Rough figures, taken from calculations and perturbed at random

HfO2 [#29], Y–F complex (Y(Hf)–F(O))
functional: approximate hybrid DFT (HSE06)
binding energy of the complex for F(O)^{+} + Y(Hf)^{-} -> (F(O)-Y(Hf))^{0} (energy released on pairing): -0.14 eV